Th3SiPON [R3m] | ML-DFT-PBEsol | room-temperature resistivity 57 micro-ohm cm
CaIF (102) surface [P4/nmm], from the bulk band edges | ML-DFT-r2SCAN | ionization energy 6.2 eV
body-centered tetragonal In (101)/α-SnWO4 (010) interface | ML-r²SCAN+rVV10 (remark: this method failed a lab check) | work per unit area to separate the interface into two free surfaces 0.4 J/m²
SnHfRu2 [Fm-3m], neutral ruthenium vacancy, Ru-rich | ML-DFT-r2SCAN | formation energy E_f 0.9 eV
copper (Cu) [Fm-3m], isolated Si solute atom | ML-DFT-r2SCAN | solution enthalpy referenced to the pure solute element -0.2 eV
zirconium oxide (ZrO2) [Pbca], hydrogen in an interstitial position, in the growth that favours it most | ML-r²SCAN with HSE06 band edges (remark: further charges may be stable) | midgap formation energy 0.8 eV
GaP0.5625Sb0.4375/Al0.6875Ga0.3125Sb on In0.5625Ga0.4375As(001) | ML-HSE06 with spin–orbit coupling (remark: this method failed a lab check) | barrier height for holes going from GaP0.5625Sb0.4375 to Al0.6875Ga0.3125Sb -0.2 eV
MoVGaO7 [P-1], at 300 K | ML-r²SCAN+U | lattice thermal conductivity without isotope scattering 1.9 W/(m K)
magnesium selenite (MgSeO3) [Pnma], oxygen vacancy, in the growth that favours it most | ML-r²SCAN with HSE06 band edges (remark: further charges may be stable) | midgap formation energy 2.0 eV
TiSi3Sn6Te2S12 [P-3m1], at 300 K | ML-r²SCAN+rVV10 | lattice thermal conductivity without isotope scattering 0.9 W/(m K)
Ru2MgMn [Ama2] | ML-DFT-r2SCAN | bulk elastic modulus 154 GPa
CrNiGe4Mo2O18 [C2/c] | ML-r²SCAN+U+rVV10 | bulk elastic modulus 95 GPa
BaPbS2 [P21/c] | ML-r²SCAN+rVV10 | bulk elastic modulus 36 GPa
tungsten gallium magnesium oxide glass (Ga/(W+Ga+Mg) = 0.3, Mg/(W+Ga+Mg) = 0.19) | ML-DFT-r2SCAN (remark: a learned potential made the glass) | static dielectric constant ε_0 9
Sn2O(SiN2) [Pccn], O vacancy | ML-DFT-HSE06 (remark: further charges may be stable) | (+/0) donor level above the valence band 0.5 eV
PtZnSeO6 [P312] | ML-DFT-r2SCAN | clamped-ion permittivity ε_∞ computed with the r2SCAN functional 5.5